According to ML-r2SCAN+rVV10, Mg4 Mn1 Se5 in I-4 has an estimated band gap of 2.92 eV.